Estimates from a network trained on simulations for possibly hypothetical materials:

We ran ML-HSE06 + spin-orbit coupling on an InxGa1−xAs (x = 0.875)/In0.625Ga0.375As0.1875P0.8125 heterostructure, (001) orientation, at the in-plane lattice constant of InP (remark: this method failed a lab check) and found that its electron barrier from the first layer into the second is 0.47 eV.
We ran ML-HSE06 + spin-orbit coupling on In0.1875Al0.25Ga0.5625As/In0.1875Al0.8125P on Al0.375Ga0.625P(001) (remark: this method failed a lab check) and found that its electron barrier from the first layer into the second is -0.31 eV.
When an InxGa1−xAs (x = 0.75)/InxAl1−xAs (x = 0.125) heterostructure, (001) orientation, at the in-plane lattice constant of Al0.3125Ga0.6875Sb is calculated with ML-HSE06 + spin-orbit coupling (remark: this method failed a lab check), the electron barrier from the first layer into the second is 0.87 eV.
We ran ML-HSE06 + spin-orbit coupling on an AlxGa1−xAs (x = 0.125)/GaAs heterostructure, (001) orientation, at the in-plane lattice constant of In0.25Al0.75As (remark: this method failed a lab check) and found that its electron barrier from the first layer into the second is -0.08 eV.
When AlP/In0.0625Ga0.9375P0.75Sb0.25 on Al0.5Ga0.5P(110) is calculated with ML-HSE06 + spin-orbit coupling (remark: this method failed a lab check), the electron barrier from the first layer into the second is 0.25 eV.
We ran ML-HSE06 + spin-orbit coupling on an InxGa1−xAs (x = 0.375)/GaAs1−xSbx (x = 0.625) heterostructure, (001) orientation, at the in-plane lattice constant of InP (remark: this method failed a lab check) and found that its electron barrier from the first layer into the second is 0.52 eV.
When a Si1−xGex (x = 0.9375)/Si1−xGex (x = 0.8125) heterostructure, (110) orientation, at the in-plane lattice constant of GaAs is calculated with ML-HSE06 + spin-orbit coupling (remark: this method failed a lab check), the electron barrier from the first layer into the second is 0.01 eV.
When an InxGa1−xAs (x = 0.3125)/InxGa1−xP (x = 0.25) heterostructure, (110) orientation, at the in-plane lattice constant of In0.875Al0.125P is calculated with ML-HSE06 + spin-orbit coupling (remark: this method failed a lab check), the electron barrier from the first layer into the second is 0.33 eV.
When an InxAl1−xSb (x = 0.4375)/ZnTe heterostructure, (001) orientation, at the in-plane lattice constant of GaSb is calculated with ML-HSE06 + spin-orbit coupling (remark: this method failed a lab check), the electron barrier from the first layer into the second is 0.17 eV.
When an InAs/In0.1875Ga0.8125P0.125Sb0.875 heterostructure, (001) orientation, at the in-plane lattice constant of AlAs is calculated with ML-HSE06 + spin-orbit coupling (remark: this method failed a lab check), the electron barrier from the first layer into the second is 0.71 eV.
When GaAs/Al0.4375Ga0.5625As on InAs(001) is calculated with ML-HSE06 + spin-orbit coupling (remark: this method failed a lab check), the electron barrier from the first layer into the second is 0.44 eV.
We ran ML-HSE06 + spin-orbit coupling on InSb/Cd0.6875Mg0.3125Se0.125Te0.875 on InAs0.375Sb0.625(001) (remark: this method failed a lab check) and found that its electron barrier from the first layer into the second is 0.52 eV.
We ran ML-HSE06 + spin-orbit coupling on Si0.21875Ge0.78125/AlP on Si0.75Ge0.25(110) (remark: this method failed a lab check) and found that its electron barrier from the first layer into the second is -0.25 eV.
We ran ML-HSE06 + spin-orbit coupling on a GaAs1−xSbx (x = 0.8125)/In0.3125Al0.6875As0.9375P0.0625 heterostructure, (110) orientation, at the in-plane lattice constant of InP (remark: this method failed a lab check) and found that its electron barrier from the first layer into the second is 0.00 eV.
We ran ML-HSE06 + spin-orbit coupling on Hg0.6875Zn0.3125S0.5Te0.5/In0.0625Al0.5Ga0.4375Sb on GaSb(001) (remark: this method failed a lab check) and found that its electron barrier from the first layer into the second is 1.23 eV.
When a Si1−xGex (x = 0.78125)/Hg0.0625Zn0.75Cd0.1875S0.25Se0.75 heterostructure, (110) orientation, at the in-plane lattice constant of Ge is calculated with ML-HSE06 + spin-orbit coupling (remark: this method failed a lab check), the electron barrier from the first layer into the second is -0.20 eV.
When an InxGa1−xN (x = 0.125)/Mg0.125Cd0.1875Zn0.6875O heterostructure, (0001) orientation, at the in-plane lattice constant of ZnO is calculated with ML-HSE06 + spin-orbit coupling (remark: this method failed a lab check), the electron barrier from the first layer into the second is -0.27 eV.
We ran ML-HSE06 + spin-orbit coupling on an AlxGa1−xAs (x = 0.1875)/AlAs1−xPx (x = 0.25) heterostructure, (001) orientation, at the in-plane lattice constant of In0.375Al0.625As (remark: this method failed a lab check) and found that its electron barrier from the first layer into the second is 0.04 eV.
When In0.0625Al0.9375Sb/Zn0.5625Mg0.4375S on InAs0.9375P0.0625(110) is calculated with ML-HSE06 + spin-orbit coupling (remark: this method failed a lab check), the electron barrier from the first layer into the second is -0.66 eV.
When an InxGa1−xAs (x = 0.25)/Cd0.1875Mg0.8125S0.4375Se0.5625 heterostructure, (001) orientation, at the in-plane lattice constant of GaAs is calculated with ML-HSE06 + spin-orbit coupling (remark: this method failed a lab check), the electron barrier from the first layer into the second is 0.47 eV.
When an AlxGa1−xN (x = 0.4375)/ZnO heterostructure, (0001) orientation, at the in-plane lattice constant of AlN is calculated with ML-HSE06 + spin-orbit coupling (remark: this method failed a lab check), the electron barrier from the first layer into the second is -0.98 eV.
We ran ML-HSE06 + spin-orbit coupling on an InxAl1−xSb (x = 0.0625)/Al0.875Ga0.125As0.3125Sb0.6875 heterostructure, (001) orientation, at the in-plane lattice constant of GaSb (remark: this method failed a lab check) and found that its electron barrier from the first layer into the second is -0.19 eV.
When a GaAs/InxGa1−xAs (x = 0.5) heterostructure, (001) orientation, at the in-plane lattice constant of Ge is calculated with ML-HSE06 + spin-orbit coupling (remark: this method failed a lab check), the electron barrier from the first layer into the second is -0.34 eV.
When a MgS1−xTex (x = 0.0625)/AlP heterostructure, (001) orientation, at the in-plane lattice constant of GaAs is calculated with ML-HSE06 + spin-orbit coupling (remark: this method failed a lab check), the electron barrier from the first layer into the second is -0.64 eV.